Estimates, from a fitted model

Columns: ML-estimated Debye θ [K]; ML-estimated melting point [K]; ML-estimated formation enthalpy [eV atom⁻¹]; ML-estimated coefficient of thermal expansion [ppm/°C]
NbPd2Ge2, 260 1403 -0.47 12.4
cubic Co19Cr19Se9Fe19Ni34 (space group Fm-3m), 370 1328 -0.13 12.6
MgAg2SnSe4, 180 1119 -0.56 4.8
CoTe2Y6, 230 1652 -0.8 13.3
SmCoC2, 470 1963 -0.37 8.9
TaSnO2, 290 1659 -2.0 8.1
SrGa0.33Al0.67Ge, 280 1322 -0.55 15.2
CoPbTe2O6, 250 1055 -1.2 15.6
AgSe2, 190 802 -0.08 15.4
LaTaNbPd, 200 1573 -0.27 9.0
Fe0.97Ni0.03Se0.963, 210 1223 -0.36 16.5
Ba0.25Sr0.75, 130 978 -0.02 21.5
Ca0.95Sr0.05F2, 500 1597 -4.2 19.7
YHo2TaO7, 450 2472 -3.7 8.7
Si3Y, 470 1356 -0.43 13.1
tetragonal Mn0.2Al2.8CuNd (space group I4mm), 400 1352 -0.46 14.2
Ca0.37Sr0.63TiGeO5, 460 1544 -2.9 8.7
Ta2Cr3.06Si0.94 (space group P63/mmc), 460 2244 -0.28 7.8
NbS1.6C0.4, 350 1673 -1.1 9.8
Mn3.37Sn0.63, 340 1342 -0.04 18.7
Ru3Ge, 400 1875 -0.09 9.3
SiTe, 220 1026 -0.15 11.7
Zr2Ni0.7Zn0.3, 250 1348 -0.35 11.2
La10Zn11Ag6Sn9, 250 1282 -0.57 15.6